Surrogate-model predictions for known or invented materials (not first-principles results).

## Ca1 O8 Sb4 (P1̄), Kᵢ
ML-r2SCAN with HSE06 band edges results
remark: further charges may be stable
transition level above valence band (+1/0): 2.56 eV